Estimates, from a fitted model

# ML-estimated Debye characteristic temperature [K]; ML-estimated atomic volume [Å^3]; ML-estimated energy of formation [eV/atom]; ML-estimated thermal conductivity k [W/mK]; ML-estimated melting point T_m [kelvins]
K2Al4ZnSi4S16 | 300 23 -1.19 1.3 1214
Mg2GaAgO4 | 450 11.9 -2.25 5.5 1746
K2Mg3SiSb4 | 210 31 -0.47 2.0 1084
CoCuAs | 300 12.9 -0.15 10 1157
Zr2Co2Ni5Ge4 | 390 13.4 -0.59 10 1556
Ce3Te3In4 | 190 30 -1.05 5.6 1638
VCoB4 | 910 7.7 -0.46 33 2018
Sr5In4Bi5 | 150 33 -0.67 4.3 1052
PtSn0.91Sb1.09 | 260 22 -0.51 3.7 1308
In2Zr3S2 | 280 20 -1.17 6.8 1640
GeIrSe | 370 17.7 -0.49 11 1602
BaBi2O2 | 180 24 -1.64 11 1213
LuOPd4 | 270 14.8 -1.07 26 1814
TiCrSn (F-43m) | 330 17.0 -0.25 4.5 1483
Pd6RuBi2 | 190 16.4 -0.18 10 1276
SrNi(GeO3)2 (C2/c) | 440 12.5 -2.16 3.4 1749
LaPd12C4 (Im-3) | 270 13.6 -0.15 14 1414
C2Ge0.1Si0.9Zr3 | 590 14.9 -1.00 26 2687
I3CuRb5 | 110 46 -1.15 0.67 722
Lu2AlNi5 | 310 14.5 -0.54 19 1561
Lu2Mn5Sb3 (P4/mnc) | 250 19.4 -0.46 4.8 1490
Ta3GdS9 (P21/m) | 270 20 -1.32 1.6 1549
LuScNi4 | 340 14.2 -0.51 19 1603
Tl5S3 (I4/mcm) | 100 28 -0.33 0.68 714
HfZrMn | 270 19.0 -0.17 7.0 1691
NaFe2Sb2 | 200 21 -0.16 2.9 1085
YFePO | 420 14.8 -2.13 5.2 1919
LuNi2Si | 360 14.5 -0.73 15 1712
CdCo3S | 310 13.5 -0.22 6.2 1240
DyIrIn | 210 21 -0.71 13 1749
Ca2MgSb2 | 260 30 -0.98 1.5 1441
Cr3H14Sn6As2O10 | 260 12.9 -0.89 1.6 727